{"formula": "C7H13FeNO9", "sg": "P-1", "xc": "ML-r²SCAN+U and HSE06", "static dielectric constant": 4.7}